At the ML-r²SCAN+rVV10 with HSE06 band edges level, the Cu (111)/SrF2 (111) (fluorite structure) interface shows a Schottky barrier to the conduction band of 3.70 eV.
According to ML-r2SCAN, the (110) surface plane of orthorhombic RuSiP (space group Pmn2_1) has a workfunction of 4.93 eV.